| Crystal | Functional | Remark | Result |
|---|---|---|---|
| Sr₀.₅Ca₀.₅Hf₀.₂₅Sn₀.₇₅O₃/LaInO₃ heterojunction on a (001) SrHfO₃ substrate | an ML model of a dielectric-dependent hybrid + spin-orbit coupling | this method failed a lab check | conduction-band edge of LaInO₃ above that of Sr₀.₅Ca₀.₅Hf₀.₂₅Sn₀.₇₅O₃ 0.51 eV |
| K0.5Ag0.5NbO3/SrZrO3 on K0.5Ag0.5Ta0.5Nb0.5O3(001) | an ML model of a dielectric-dependent hybrid + spin-orbit coupling | this method failed a lab check | conduction-band edge of SrZrO₃ above that of K₀.₅Ag₀.₅NbO₃ 2.45 eV |
| KTaO3/AgNbO3 on La0.5Y0.5ScO3(001) | an ML model of a dielectric-dependent hybrid + spin-orbit coupling | this method failed a lab check | conduction-band edge of AgNbO₃ above that of KTaO₃ -0.63 eV |
| AgSbO₃/PbSnO₃ heterojunction on a (001) SrTiO₃ substrate | an ML model of a dielectric-dependent hybrid + spin-orbit coupling | this method failed a lab check | conduction-band edge of PbSnO₃ above that of AgSbO₃ 2.15 eV |
| KTaO₃/YInₓLu₁₋ₓO₃ (x = 0.75) heterojunction on a (001) Sr₀.₅Ca₀.₅HfO₃ substrate | an ML model of a dielectric-dependent hybrid + spin-orbit coupling | this method failed a lab check | conduction-band edge of YIn₀.₇₅Lu₀.₂₅O₃ above that of KTaO₃ 1.62 eV |
| SrSnO3/NaSbO3 on BiGa0.75In0.25O3(001) | an ML model of a dielectric-dependent hybrid + spin-orbit coupling | this method failed a lab check | conduction-band edge of NaSbO₃ above that of SrSnO₃ -1.57 eV |
| β-AlGaO₃/β-(AlₓGa₁₋ₓ)₂O₃ (x = 0.375) heterojunction on a (001) β-Al₁.₂₅In₀.₅Ga₀.₂₅O₃ substrate | an ML model of a dielectric-dependent hybrid + spin-orbit coupling | this method failed a lab check | conduction-band edge of β-Al₀.₇₅Ga₁.₂₅O₃ above that of β-AlGaO₃ -0.27 eV |
| BaₓPb₁₋ₓTiO₃ (x = 0.5)/SrₓPb₁₋ₓZrO₃ (x = 0.5) heterojunction on a (001) SrZr₀.₂₅Hf₀.₇₅O₃ substrate | an ML model of a dielectric-dependent hybrid + spin-orbit coupling | this method failed a lab check | conduction-band edge of Sr₀.₅Pb₀.₅ZrO₃ above that of Ba₀.₅Pb₀.₅TiO₃ 1.81 eV |
| BiScO₃/SrHfₓTi₁₋ₓO₃ (x = 0.25) heterojunction on a (001) KTaO₃ substrate | an ML model of a dielectric-dependent hybrid + spin-orbit coupling | this method failed a lab check | conduction-band edge of SrHf₀.₂₅Ti₀.₇₅O₃ above that of BiScO₃ -0.63 eV |
| La0.5Bi0.5ScO3/LaAl0.75Y0.25O3 on Sr0.5Pb0.5TiO3(001) | an ML model of a dielectric-dependent hybrid + spin-orbit coupling | this method failed a lab check | conduction-band edge of LaAl₀.₇₅Y₀.₂₅O₃ above that of La₀.₅Bi₀.₅ScO₃ 1.65 eV |
| β-Al0.5Ga1.5O3/β-Al0.25In0.25Ga1.5O3 on β-Al0.25Ga1.75O3(010) | an ML model of a dielectric-dependent hybrid + spin-orbit coupling | this method failed a lab check | conduction-band edge of β-Al₀.₂₅In₀.₂₅Ga₁.₅O₃ above that of β-Al₀.₅Ga₁.₅O₃ -0.51 eV |
| SrHfₓGe₁₋ₓO₃ (x = 0.5)/CaZrO₃ heterojunction on a (001) SrTiO₃ substrate | an ML model of a dielectric-dependent hybrid + spin-orbit coupling | this method failed a lab check | conduction-band edge of CaZrO₃ above that of SrHf₀.₅Ge₀.₅O₃ -0.76 eV |
| β-Al₁.₂₅In₀.₂₅Ga₀.₅O₃/β-(InₓGa₁₋ₓ)₂O₃ (x = 0.125) heterojunction on a (010) β-Al₀.₂₅In₀.₅Ga₁.₂₅O₃ substrate | an ML model of a dielectric-dependent hybrid + spin-orbit coupling | this method failed a lab check | conduction-band edge of β-In₀.₂₅Ga₁.₇₅O₃ above that of β-Al₁.₂₅In₀.₂₅Ga₀.₅O₃ -0.89 eV |
| KₓAg₁₋ₓTaO₃ (x = 0.5)/LaₓY₁₋ₓInO₃ (x = 0.5) heterojunction on a (001) LaScO₃ substrate | an ML model of a dielectric-dependent hybrid + spin-orbit coupling | this method failed a lab check | conduction-band edge of La₀.₅Y₀.₅InO₃ above that of K₀.₅Ag₀.₅TaO₃ 1.14 eV |
| β-(InₓGa₁₋ₓ)₂O₃ (x = 0.25)/β-(AlₓGa₁₋ₓ)₂O₃ (x = 0.125) heterojunction on a (2̄01) β-Al₀.₅Ga₁.₅O₃ substrate | an ML model of a dielectric-dependent hybrid + spin-orbit coupling | this method failed a lab check | conduction-band edge of β-Al₀.₂₅Ga₁.₇₅O₃ above that of β-In₀.₅Ga₁.₅O₃ 0.41 eV |
| β-InGaO₃/β-(AlₓGa₁₋ₓ)₂O₃ (x = 0.125) heterojunction on a (001) β-Lu₂O₃ substrate | an ML model of a dielectric-dependent hybrid + spin-orbit coupling | this method failed a lab check | conduction-band edge of β-Al₀.₂₅Ga₁.₇₅O₃ above that of β-InGaO₃ 0.71 eV |
| β-AlInₓGa₁₋ₓO₃ (x = 0.5)/β-(AlₓGa₁₋ₓ)₂O₃ (x = 0.25) heterojunction on a (010) β-Al₀.₂₅Ga₁.₇₅O₃ substrate | an ML model of a dielectric-dependent hybrid + spin-orbit coupling | this method failed a lab check | conduction-band edge of β-Al₀.₅Ga₁.₅O₃ above that of β-AlIn₀.₅Ga₀.₅O₃ 0.49 eV |
| β-Al0.25In0.25Ga1.5O3/β-Al1.5In0.5O3 on β-Al0.5In0.5GaO3(010) | an ML model of a dielectric-dependent hybrid + spin-orbit coupling | this method failed a lab check | conduction-band edge of β-Al₁.₅In₀.₅O₃ above that of β-Al₀.₂₅In₀.₂₅Ga₁.₅O₃ 0.81 eV |
| KTaO₃/SrZrₓTi₁₋ₓO₃ (x = 0.75) heterojunction on a (001) BaSn₀.₂₅Ge₀.₇₅O₃ substrate | an ML model of a dielectric-dependent hybrid + spin-orbit coupling | this method failed a lab check | conduction-band edge of SrZr₀.₇₅Ti₀.₂₅O₃ above that of KTaO₃ 0.97 eV |
| PbZr0.25Sn0.75O3/Ba0.5Sr0.5Zr0.25Hf0.75O3 on LaGaO3(001) | an ML model of a dielectric-dependent hybrid + spin-orbit coupling | this method failed a lab check | conduction-band edge of Ba₀.₅Sr₀.₅Zr₀.₂₅Hf₀.₇₅O₃ above that of PbZr₀.₂₅Sn₀.₇₅O₃ 1.47 eV |
| NaNbO₃/YScO₃ heterojunction on a (001) BaTiO₃ substrate | an ML model of a dielectric-dependent hybrid + spin-orbit coupling | this method failed a lab check | conduction-band edge of YScO₃ above that of NaNbO₃ 3.34 eV |
| La₀.₅Bi₀.₅Sc₀.₅In₀.₅O₃/AgNbO₃ heterojunction on a (001) K₀.₅Ag₀.₅Ta₀.₇₅Sb₀.₂₅O₃ substrate | an ML model of a dielectric-dependent hybrid + spin-orbit coupling | this method failed a lab check | conduction-band edge of AgNbO₃ above that of La₀.₅Bi₀.₅Sc₀.₅In₀.₅O₃ -1.78 eV |
| NaSbO₃/BaₓCa₁₋ₓSnO₃ (x = 0.5) heterojunction on a (001) K₀.₅Ag₀.₅SbO₃ substrate | an ML model of a dielectric-dependent hybrid + spin-orbit coupling | this method failed a lab check | conduction-band edge of Ba₀.₅Ca₀.₅SnO₃ above that of NaSbO₃ 1.21 eV |
| β-(AlₓGa₁₋ₓ)₂O₃ (x = 0.625)/β-Al₀.₅In₀.₂₅Ga₁.₂₅O₃ heterojunction on a (001) β-AlIn₀.₂₅Ga₀.₇₅O₃ substrate | an ML model of a dielectric-dependent hybrid + spin-orbit coupling | this method failed a lab check | conduction-band edge of β-Al₀.₅In₀.₂₅Ga₁.₂₅O₃ above that of β-Al₁.₂₅Ga₀.₇₅O₃ -0.95 eV |
| K0.5Ag0.5TaO3/Ba0.5Pb0.5TiO3 on SrTiO3(001) | an ML model of a dielectric-dependent hybrid + spin-orbit coupling | this method failed a lab check | conduction-band edge of Ba₀.₅Pb₀.₅TiO₃ above that of K₀.₅Ag₀.₅TaO₃ -0.27 eV |
| NaNbO3/K0.5Ag0.5SbO3 on BiAl0.75Sc0.25O3(001) | an ML model of a dielectric-dependent hybrid + spin-orbit coupling | this method failed a lab check | conduction-band edge of K₀.₅Ag₀.₅SbO₃ above that of NaNbO₃ -1.66 eV |
| Ba₀.₅Ca₀.₅Sn₀.₅Ti₀.₅O₃/LaAlO₃ heterojunction on a (001) SrTiO₃ substrate | an ML model of a dielectric-dependent hybrid + spin-orbit coupling | this method failed a lab check | conduction-band edge of LaAlO₃ above that of Ba₀.₅Ca₀.₅Sn₀.₅Ti₀.₅O₃ 0.63 eV |
| β-(AlₓGa₁₋ₓ)₂O₃ (x = 0.375)/β-Al₀.₂₅In₀.₂₅Ga₁.₅O₃ heterojunction on a (2̄01) β-Ga₂O₃ substrate | an ML model of a dielectric-dependent hybrid + spin-orbit coupling | this method failed a lab check | conduction-band edge of β-Al₀.₂₅In₀.₂₅Ga₁.₅O₃ above that of β-Al₀.₇₅Ga₁.₂₅O₃ -0.47 eV |
| CaSnO3/SrZr0.25Sn0.75O3 on KNbO3(001) | an ML model of a dielectric-dependent hybrid + spin-orbit coupling | this method failed a lab check | conduction-band edge of SrZr₀.₂₅Sn₀.₇₅O₃ above that of CaSnO₃ 0.86 eV |
| La₀.₅Y₀.₅Sc₀.₂₅In₀.₇₅O₃/Ba₀.₅Sr₀.₅Zr₀.₇₅Sn₀.₂₅O₃ heterojunction on a (001) SrZr₀.₅Hf₀.₅O₃ substrate | an ML model of a dielectric-dependent hybrid + spin-orbit coupling | this method failed a lab check | conduction-band edge of Ba₀.₅Sr₀.₅Zr₀.₇₅Sn₀.₂₅O₃ above that of La₀.₅Y₀.₅Sc₀.₂₅In₀.₇₅O₃ 0.15 eV |
| SrZr0.25Sn0.75O3/Ba0.5Pb0.5Zr0.75Ge0.25O3 on Ca0.5Pb0.5Sn0.5Ti0.5O3(001) | an ML model of a dielectric-dependent hybrid + spin-orbit coupling | this method failed a lab check | conduction-band edge of Ba₀.₅Pb₀.₅Zr₀.₇₅Ge₀.₂₅O₃ above that of SrZr₀.₂₅Sn₀.₇₅O₃ -0.19 eV |
| β-(InₓGa₁₋ₓ)₂O₃ (x = 0.25)/β-(AlₓGa₁₋ₓ)₂O₃ (x = 0.375) heterojunction on a (001) β-AlGaO₃ substrate | an ML model of a dielectric-dependent hybrid + spin-orbit coupling | this method failed a lab check | conduction-band edge of β-Al₀.₇₅Ga₁.₂₅O₃ above that of β-In₀.₅Ga₁.₅O₃ 1.14 eV |